Output of a DFT surrogate for real and hypothetical materials (not simulated directly):

tetragonal Ca4CdO5 (P4_2/mmc, no. 131)
functional: ML-r2SCAN+U
bulk elastic modulus: 120 GPa

amorphous Ti0.9Al0.1O1.95 on Ga2AsSb
functional: ML-r2SCAN with hybrid band edges
remark: a learned potential made the glass; this method failed a lab check
barrier height for electrons going from Ga2AsSb to Ti0.9Al0.1O1.95: 1.06 eV

tetragonal In2RbCsCl8 (I-4, no. 82), (101) facet
functional: ML-DFT-r2SCAN
IP: 7.56 eV

tetragonal V2ZrCaO8 (I-4m2, no. 119), niobium at the zirconium position (Nb_{Zr})
functional: ML-DFT-HSE06
remark: further charges may be stable
(0/+1) level relative to the valence band maximum: 3.12 eV